{"formula": "amorphous Co83B8Ta9", "xc": "ML-DFT-r2SCAN", "remark": "a learned potential made the glass; the modulus is about 15% above a fully relaxed glass's", "Young's modulus [GPa]": 166}
{"formula": "Ba–Ti–O glass (29.9 at.% Ba, 13.4 at.% Ti and 56.7 at.% O)", "xc": "ML-r2SCAN+rVV10", "remark": "a learned potential made the glass", "Young's modulus [GPa]": 47}
{"formula": "amorphous N65Si20Hf10H5 at 3.035 g/cm³", "xc": "ML-r2SCAN+rVV10", "remark": "a learned potential made the glass", "Young's modulus [GPa]": 278}
{"formula": "Si–B–Li–O glass (26.27 at.% Si, 8.06 at.% B, 0.7 at.% Li and 64.97 at.% O)", "xc": "ML-r2SCAN+rVV10", "remark": "a learned potential made the glass", "Young's modulus [GPa]": 53}
{"formula": "amorphous Zr35Al65", "xc": "ML-r2SCAN+rVV10", "remark": "a learned potential made the glass", "Young's modulus [GPa]": 121}
{"formula": "amorphous Hf42La25Zr24Si9 oxide", "xc": "ML-r2SCAN+rVV10", "remark": "a learned potential made the glass", "Young's modulus [GPa]": 116}
{"formula": "amorphous Si48Ge4Se37Te11", "xc": "ML-r2SCAN+rVV10", "remark": "a learned potential made the glass", "Young's modulus [GPa]": 32}
{"formula": "Hf–Zr–Al–O glass (14.7 at.% Hf, 10.5 at.% Zr, 9.8 at.% Al and 65 at.% O)", "xc": "ML-r2SCAN+rVV10", "remark": "a learned potential made the glass", "Young's modulus [GPa]": 147}
{"formula": "amorphous Si88P12 oxynitride with 39% N", "xc": "ML-r2SCAN+rVV10", "remark": "a learned potential made the glass", "Young's modulus [GPa]": 130}
{"formula": "Zr–Si–Ti–O glass (19 at.% Zr, 11.7 at.% Si, 2.7 at.% Ti and 66.7 at.% O)", "xc": "ML-r2SCAN+rVV10", "remark": "a learned potential made the glass", "Young's modulus [GPa]": 103}
{"formula": "Y–Ca–La–O glass (22.7 at.% Y, 14.6 at.% Ca, 5.6 at.% La and 57.1 at.% O)", "xc": "ML-r2SCAN+rVV10", "remark": "a learned potential made the glass", "Young's modulus [GPa]": 88}
{"formula": "GaAsSbTe glass (atomic ratio Ga:As:Sb:Te = 46:16:8:30)", "xc": "ML-r2SCAN+rVV10", "remark": "a learned potential made the glass", "Young's modulus [GPa]": 45}
{"formula": "Sn–In–Si–O glass (27.4 at.% Sn, 5.5 at.% In, 1.4 at.% Si and 65.8 at.% O)", "xc": "ML-r2SCAN+rVV10", "remark": "a learned potential made the glass", "Young's modulus [GPa]": 123}
{"formula": "Al–Si–Hf–O glass (16.6 at.% Al, 9.7 at.% Si, 9.7 at.% Hf and 63.9 at.% O)", "xc": "ML-r2SCAN+rVV10", "remark": "a learned potential made the glass", "Young's modulus [GPa]": 120}
{"formula": "Ti–Bi–O glass (21.1 at.% Ti, 14.7 at.% Bi and 64.2 at.% O)", "xc": "ML-r2SCAN+rVV10", "remark": "a learned potential made the glass", "Young's modulus [GPa]": 84}
{"formula": "GaCNH glass (atomic ratio Ga:C:N:H = 78:3:10:9, mass density 2.258 g cm⁻³)", "xc": "ML-r2SCAN+rVV10", "remark": "a learned potential made the glass", "Young's modulus [GPa]": 96}
{"formula": "SnGeTe glass (atomic ratio Sn:Ge:Te = 10:28:62)", "xc": "ML-r2SCAN+rVV10", "remark": "a learned potential made the glass", "Young's modulus [GPa]": 24}
{"formula": "Ta–Nb–B–O glass (23.7 at.% Ta, 3.2 at.% Nb, 2.3 at.% B and 70.8 at.% O)", "xc": "ML-r2SCAN+rVV10", "remark": "a learned potential made the glass", "Young's modulus [GPa]": 86}
{"formula": "a-As0.27Te0.07Se0.64S0.02", "xc": "ML-r2SCAN+rVV10", "remark": "a learned potential made the glass", "Young's modulus [GPa]": 14}
{"formula": "Al–Nb–Zn–O glass (19.2 at.% Al, 12 at.% Nb, 5.1 at.% Zn and 63.8 at.% O)", "xc": "ML-r2SCAN+rVV10", "remark": "a learned potential made the glass", "Young's modulus [GPa]": 114}
{"formula": "Ge–Ga–In–O glass (15.5 at.% Ge, 15.1 at.% Ga, 6.3 at.% In and 63.1 at.% O)", "xc": "ML-r2SCAN+rVV10", "remark": "a learned potential made the glass", "Young's modulus [GPa]": 90}
{"formula": "ScSnSe glass (atomic ratio Sc:Sn:Se = 49:22:29)", "xc": "ML-r2SCAN+rVV10", "remark": "a learned potential made the glass", "Young's modulus [GPa]": 62}
{"formula": "SbSeS glass (atomic ratio Sb:Se:S = 29:54:17)", "xc": "ML-r2SCAN+rVV10", "remark": "a learned potential made the glass", "Young's modulus [GPa]": 19}
{"formula": "Hf–Ta–La–Sc–O glass (19.9 at.% Hf, 7 at.% Ta, 5 at.% La, 1.3 at.% Sc and 66.8 at.% O)", "xc": "ML-r2SCAN+rVV10", "remark": "a learned potential made the glass", "Young's modulus [GPa]": 124}
{"formula": "amorphous La42Nb34Ta24 oxide", "xc": "ML-r2SCAN+rVV10", "remark": "a learned potential made the glass", "Young's modulus [GPa]": 79}
{"formula": "amorphous Zr60In13Te27", "xc": "ML-r2SCAN+rVV10", "remark": "a learned potential made the glass", "Young's modulus [GPa]": 73}
{"formula": "amorphous Si86La14 oxide", "xc": "ML-r2SCAN+rVV10", "remark": "a learned potential made the glass", "Young's modulus [GPa]": 64}
{"formula": "GeTeSe glass (atomic ratio Ge:Te:Se = 29:47:24)", "xc": "ML-r2SCAN+rVV10", "remark": "a learned potential made the glass", "Young's modulus [GPa]": 19}
{"formula": "Nb–Ba–O glass (25.8 at.% Nb, 4.9 at.% Ba and 69.3 at.% O)", "xc": "ML-r2SCAN+rVV10", "remark": "a learned potential made the glass", "Young's modulus [GPa]": 60}
{"formula": "Hf–Lu–O glass (21.7 at.% Hf, 13.9 at.% Lu and 64.3 at.% O)", "xc": "ML-r2SCAN+rVV10", "remark": "a learned potential made the glass", "Young's modulus [GPa]": 138}
{"formula": "La–Si–Ge–O glass (20.6 at.% La, 14 at.% Si, 2.2 at.% Ge and 63.2 at.% O)", "xc": "ML-r2SCAN+rVV10", "remark": "a learned potential made the glass", "Young's modulus [GPa]": 77}
{"formula": "Sn–Si–In–O glass (27.6 at.% Sn, 4.4 at.% Si, 1.7 at.% In and 66.4 at.% O)", "xc": "ML-r2SCAN+rVV10", "remark": "a learned potential made the glass", "Young's modulus [GPa]": 116}